Estimates, from a fitted model

Columns: ML-estimated bulk modulus [GPa]; ML-estimated formation enthalpy [eV/atom]; ML-estimated Debye characteristic temperature [kelvins]; ML-estimated total thermal conductivity [W/(cm K)]; ML-estimated rigidity modulus [GPa]
Ba3Sn4As6 is 44, -0.68, 220, 0.0128, 23.7
Eu3Sn is 25, -0.60, 163, 0.0117, 17.2
ClLaO2Pb is 58, -2.6, 227, 0.0147, 25.7
orthorhombic V2F (C222) is 140, -1.3, 422, 0.138, 52
Cd0.8Be0.2Te (F-43m) is 45, -0.47, 175, 0.0189, 17.0
Fe2S4Zn is 75, -0.69, 344, 0.0475, 29.9
InIr3C is 260, 0.02, 274, 0.140, 95
SrClO is 39, -2.6, 252, 0.0207, 17.5
HgSe0.75S0.25 is 56, -0.23, 149, 0.0072, 15.2
Fe2Sb (P4/nmm) is 100, 0.02, 255, 0.067, 29.6
LiPrSiO4 is 120, -3.4, 511, 0.0232, 61
ZrLiP is 90, -1.1, 476, 0.134, 70
thulium phosphide is 100, -1.7, 345, 0.098, 66
Al2V3H3C3 is 150, -0.37, 711, 0.182, 100
Bi10S3 is 41, -0.15, 137, 0.0071, 16.1
Fe0.5Ga0.5PO4 is 64, -2.3, 487, 0.0414, 43.0
Co4Ru2O9 is 170, -1.3, 432, 0.052, 58
MnNi0.1Ga0.9Sb is 55, -0.21, 257, 0.080, 31.5
Cr2Cd2SiBr2O6 is 90, -2.1, 339, 0.0184, 39.1
Ba3In2P4 is 43, -1.0, 238, 0.0147, 24.6
Co2O3 is 240, -1.3, 619, 0.172, 113
Mo2CS is 240, -0.38, 505, 0.230, 117
Cr0.93Mo0.07B2 is 230, -0.40, 910, 0.361, 174
ErAsO4 is 140, -2.7, 440, 0.092, 62
ScCoO2 is 160, -2.6, 520, 0.092, 69
CSb2 is 49, 0.43, 239, 0.137, 29.9
SrSbSe2Br is 30, -1.2, 178, 0.0064, 14.8
V3Ni5 is 190, -0.15, 471, 0.287, 88
MoNbV0.85W0.15 is 220, -0.09, 342, 0.53, 61
Tl1.6Zn0.4Mn2O7 is 180, -1.5, 368, 0.0265, 59
V2Si3Se3O14 is 44, -2.1, 442, 0.0307, 41.1
AlFeCu2 is 130, -0.13, 371, 0.410, 54